These calculated values have been blurred a little, so none is exact.

If you need the E_b (n-type limit, E_F = E_c, > 0 is attractive) for the Si_{Zn}–Hᵢ complex in wurtzite zinc oxide, approximate HSE gives -0.66 eV.
Entry for the Bi_{Ge}–Bi_{Ge} complex in diamond-cubic germanium (Fd3̄m): approximate HSE E_b (neutral pair from neutral constituents, > 0 is attractive) = about -0.11 eV.
Approximate r2SCAN+rVV10 with HSE06 band edges puts the valence band discontinuity ΔE_v (positive if higher in WS₂) for MoSe2 on WS2 (remark: this method failed a lab check: barrier for holes) at about -0.14 eV.
Within approximate r²SCAN, the lowest energy found relative to the nearest-neighbour configuration for defects 4.56 Å apart in charge state +2 for the Al_{Zn}–Ga_{Zn} complex in B4 zinc oxide comes to -0.28 eV.
The short answer is that the approximate HSE transition level ε(3−/6−) measured down from the CBM for the Ti_{Hf}–Hᵢ complex in o-hafnium oxide (Pca2₁) (remark: some electrons of Ti_Hf–H_i(-6) may be the host's own; Ti_Hf–H_i(-6) may not be converged) is about -0.07 eV.
Method: approximate r2SCAN+rVV10 with HSE06 band edges; property: conduction band discontinuity ΔE_c (positive if higher in GaP); structure: cubic GaP(110) deposited on cubic Dy₂O₃(110) (remark: 4f levels left out); value: about -0.9 eV.
Turning to C hopping between interstitial positions in diamond-cubic silicon (neutral), the approximate r²SCAN three-dimensional migration energy amounts to 0.52 eV.
Estimated unrelaxed W_ad for InRu on amorphous HfSiO4 (remark: a learned potential made the glass) (approximate r²SCAN): about 0.03 J/m².
Using approximate HSE, we find that the dopant energy at the interface relative to that in bulk GaN for substitutional C on the N site at the Al₀.₂₅Ga₀.₇₅N/GaN(0001) interface (at a coverage of 2.85 × 10¹⁴ atoms cm⁻²) is about -0.05 eV.
The entry for the interface between Pd(001) and SrF₂(111) records the approximate r2SCAN+rVV10 with HSE06 band edges n-type barrier height as about 4.0 eV.
